# Surrogate-model predictions (not first-principles results)

Task: estimate the ML-r²SCAN result for ZrFeCo9Si3 [C2].
Answer: figure of merit ρλ along the optimal transport axis 17.6 ×10⁻¹⁶ Ω m²

Q: What does ML-r²SCAN give for tetragonal B2Ru5W3 [P4/mbm, no. 127]?
A: The figure of merit ρλ along the optimal transport axis is 8.5 ×10⁻¹⁶ Ω m².

Task: estimate the ML-r²SCAN result for monoclinic As6Hf2Sr3Zr [C2/m, no. 12].
Answer: figure of merit ρλ along the optimal transport axis 79 ×10⁻¹⁶ Ω m²

Task: estimate the ML-r²SCAN result for orthorhombic Pt4RuSc5 [C2221, no. 20].
Answer: figure of merit ρλ along the optimal transport axis 10.0 ×10⁻¹⁶ Ω m²

Task: estimate the ML-r²SCAN result for La2RuAu3In4 [P-4m2].
Answer: figure of merit ρλ along the optimal transport axis 15.0 ×10⁻¹⁶ Ω m²

Task: estimate the ML-r²SCAN result for Hf3SnPd2Au4 [P3m1].
Answer: figure of merit ρλ along the optimal transport axis 21.0 ×10⁻¹⁶ Ω m²

Task: estimate the ML-r²SCAN result for orthorhombic Ir2Ti5Y [Immm, no. 71].
Answer: figure of merit ρλ along the optimal transport axis 12.7 ×10⁻¹⁶ Ω m²

Q: What does ML-r²SCAN give for trigonal Al6Ca4Pd6Sn6Y [P-3m1, no. 164]?
A: The figure of merit ρλ along the optimal transport axis is 17.6 ×10⁻¹⁶ Ω m².

Q: What does ML-r²SCAN give for orthorhombic Fe5La2Si4 [Fmmm, no. 69]?
A: The figure of merit ρλ along the optimal transport axis is 31.0 ×10⁻¹⁶ Ω m².

Q: What does ML-r²SCAN give for rhombohedral Ga3In2Zr2 [R-3m, no. 166]?
A: The figure of merit ρλ along the optimal transport axis is 17.1 ×10⁻¹⁶ Ω m².

Task: estimate the ML-r²SCAN result for monoclinic In5Pd2Zr4 [P2/m, no. 10].
Answer: figure of merit ρλ along the optimal transport axis 14.8 ×10⁻¹⁶ Ω m²

Q: What does ML-r²SCAN give for monoclinic CoTi5 [C2/m, no. 12]?
A: The figure of merit ρλ along the optimal transport axis is 11.1 ×10⁻¹⁶ Ω m².

Q: What does ML-r²SCAN give for rhombohedral La2Ni9Sr [R-3m, no. 166]?
A: The figure of merit ρλ along the optimal transport axis is 19.5 ×10⁻¹⁶ Ω m².

Task: estimate the ML-r²SCAN result for La3InSn4BiAu5 [Imm2].
Answer: figure of merit ρλ along the optimal transport axis 26.5 ×10⁻¹⁶ Ω m²

Q: What does ML-r²SCAN give for hexagonal Al3Cr12Ti10W5 [P63mc, no. 186]?
A: The figure of merit ρλ along the optimal transport axis is 22.3 ×10⁻¹⁶ Ω m².

Q: What does ML-r²SCAN give for hexagonal Ga4N2PtSn [P-6m2, no. 187]?
A: The figure of merit ρλ along the optimal transport axis is 12.6 ×10⁻¹⁶ Ω m².

Task: estimate the ML-r2SCAN+rVV10 result for hexagonal PdSn6Te2 [P-62m, no. 189].
Answer: figure of merit ρλ along the optimal transport axis 17.8 ×10⁻¹⁶ Ω m²

Task: estimate the ML-r2SCAN+rVV10 result for trigonal Mn2MoS12Se6Te6W9 [P3m1, no. 156].
Answer: figure of merit ρλ along the optimal transport axis 236 ×10⁻¹⁶ Ω m²

Q: What does ML-r²SCAN give for tetragonal MgNb2Pd [P4/mmm, no. 123]?
A: The figure of merit ρλ along the optimal transport axis is 8.5 ×10⁻¹⁶ Ω m².

Q: What does ML-r²SCAN give for Sr6RuIrAu2 [P21/c]?
A: The figure of merit ρλ along the optimal transport axis is 35.5 ×10⁻¹⁶ Ω m².

Q: What does ML-r²SCAN give for orthorhombic Pd2YZn3 [Cmcm, no. 63]?
A: The figure of merit ρλ along the optimal transport axis is 12.2 ×10⁻¹⁶ Ω m².

Task: estimate the ML-r²SCAN result for tetragonal La2NaPd9SrTe4 [P4/nbm, no. 125].
Answer: figure of merit ρλ along the optimal transport axis 19.7 ×10⁻¹⁶ Ω m²

Q: What does ML-r2SCAN+U give for monoclinic Cr4Ni3O16V [Pm, no. 6]?
A: The figure of merit ρλ along the optimal transport axis is 203 ×10⁻¹⁶ Ω m².

Task: estimate the ML-r²SCAN result for orthorhombic CuMo4Ni4Pt4Rh3 [Pmmn, no. 59].
Answer: figure of merit ρλ along the optimal transport axis 11.2 ×10⁻¹⁶ Ω m²

Task: estimate the ML-r²SCAN result for tetragonal Ag3In4La2Pt [P-4m2, no. 115].
Answer: figure of merit ρλ along the optimal transport axis 11.9 ×10⁻¹⁶ Ω m²

Q: What does ML-r²SCAN give for triclinic Fe4Zn3 [P-1, no. 2]?
A: The figure of merit ρλ along the optimal transport axis is 10.7 ×10⁻¹⁶ Ω m².

Q: What does ML-r²SCAN give for trigonal Pd4RhTi7 [P-3m1, no. 164]?
A: The figure of merit ρλ along the optimal transport axis is 12.5 ×10⁻¹⁶ Ω m².

Task: estimate the ML-r2SCAN+rVV10 result for trigonal Br6LiPu2 [P-31m, no. 162].
Answer: figure of merit ρλ along the optimal transport axis 128 ×10⁻¹⁶ Ω m²

Task: estimate the ML-r²SCAN result for orthorhombic Au3La2Zn2 [Cmcm, no. 63].
Answer: figure of merit ρλ along the optimal transport axis 14.7 ×10⁻¹⁶ Ω m²

Task: estimate the ML-r²SCAN result for orthorhombic Cu5InPt6 [Immm, no. 71].
Answer: figure of merit ρλ along the optimal transport axis 8.9 ×10⁻¹⁶ Ω m²

Task: estimate the ML-r²SCAN result for tetragonal Al2IrPbPd2 [I4/mmm, no. 139].
Answer: figure of merit ρλ along the optimal transport axis 12.1 ×10⁻¹⁶ Ω m²

Q: What does ML-r²SCAN give for triclinic Co9MnTa2 [P-1, no. 2]?
A: The figure of merit ρλ along the optimal transport axis is 14.2 ×10⁻¹⁶ Ω m².